## (0001)-oriented Cl1 N1 Pr2 surface in P63/mmc, hexagonal
ML-r²SCAN+D4 results
WF: 3.7 eV